These calculated values have been blurred a little, so none is exact

Formula; Space group; Case; Theory; Remark; Result
monoclinic ZrO2; -; nearest-neighbor pair of nitrogen substituting for oxygen and carbon in place of one oxygen atom; approximate HSE06; a level of C_O–N_O may be missing; transition level above valence band (+5/+3) 2.22 eV
Hf0.5Zr0.5O2 in hafnia's polar orthorhombic form, with Hf and Zr in alternate (001) planes; -; V_O-H_i complex; approximate HSE06; the atom fills the vacancy; +3/+1 level relative to the VBM 2.34 eV
β-Ga2O3; -; Al in place of one Ga atom paired with Ca on the Ga site; approximate HSE06; -; transition level above valence band (+1/0) 0.46 eV
silicon; -; interstitial lithium beside a vacancy on the silicon site; approximate HSE06; the atom fills the vacancy; -1/-2 charge-state transition energy above the VBM 0.83 eV
4H-SiC; -; V_C vacancy next to a Si vacancy; approximate HSE06; -; ε(0/-1) − E_V 2.43 eV
α-Al2O3; R-3c; chlorine in place of one oxygen atom next to an extra, interstitial oxygen atom; approximate HSE06; -; +1/-1 level relative to the VBM 3.59 eV
InGaZnO4; P2/m; N on O's site next to N on O's site, an ordered alloy; approximate HSE06; N_O–N_O(+3) may not be converged; ε(+3/+2) above the valence band maximum 2.33 eV
β-Si3N4; -; first-neighbour pair formed by Al at a site normally held by Si and the V_N defect; approximate HSE06; at or just beyond a band edge in HSE06; ε(-2/-3) − E_V 6.22 eV
wurtzite GaN; -; P on N's site; approximate HSE06; -; (+1/0) level measured from the valence band maximum -0.22 eV
monoclinic HfO2; -; Ca on Hf's site next to a vacancy of O; approximate HSE06; "the host may rearrange around Ca_Hf–v_O(+2); a lower state of Ca_Hf–v_O(+2) may be missing"; transition level above valence band (+2/0) 0.54 eV
α-quartz SiO2; -; substitutional N on the O site as a nearest neighbour of the C_O substitutional defect; approximate HSE06; "C_O–N_O(+3) may not be converged; the host may rearrange around C_O–N_O(+3)"; transition level above valence band (+3/+1) 0.95 eV
cassiterite (SnO2); -; complex of the Sn monovacancy and the Nb_Sn substitutional defect at nearest-neighbour separation; approximate HSE06; "the host may rearrange around Nb_Sn–v_Sn(0); Nb_Sn–v_Sn can rearrange into a lower defect"; 0/-2 level relative to the VBM 1.62 eV
wurtzite AlN; -; nearest-neighbour configuration of one N atom in an interstitial position and Hf occupying one Al site; approximate HSE06; -; +1/0 ionization level above the VBM 1.68 eV